SrYO2F (P21/m) by ML-r2SCAN meta-GGA -> single-crystal elastic constant C11 132 GPa
ordered Cs0.4Na0.6F (Ibam) by ML-r2SCAN shifted to the HSE06 gap -> direct absorption coefficient at 589 nm 0.0 per μm
Mg2Si3SnMoIr7 (I4/mmm) by ML-r2SCAN meta-GGA -> maximum Drude plasma frequency 5.32 eV
LuPBr4 (Cmcm), at 300 K by ML-r2SCAN+U -> percent 4-phonon contribution to τ⁻¹ of heat-carrying phonons 20.7
Po2Rh5BeB2 (P4/mbm) by ML-r2SCAN meta-GGA -> T_Debye 295 K
ZrCl4 (I41/amd) by ML-r2SCAN shifted to the HSE06 gap -> estimated absorption onset relative to the band gap 0.125 eV
K2Ca2US6 (C2/m) by ML-r2SCAN + SOC -> coefficient α of the SOC-induced valence-band spin splitting 0.0000 eV Å
AgZn2YS4 (I-42m) by ML-r2SCAN meta-GGA -> largest piezoelectric energy harvesting (PEH) figure of merit 1.02 GPa
PbTeBr2 (P-1) by ML-r2SCAN+rVV10 shifted to the HSE06 gap -> photon energy hν at the 10 per micron onset of direct absorption 2.64 eV
LaYFeVO6 (P1), (001) surface, from the bulk band edges by ML-HSE06 hybrid DFT -> conduction band minimum below the vacuum level 2.52 eV
VW2Zn3 (P4/mmm) by ML-r2SCAN meta-GGA -> single-crystal elastic constant C33 240 GPa
La4CuAg2Ru (Pmm2) by ML-r2SCAN meta-GGA -> calculated density 7.24 g/cm³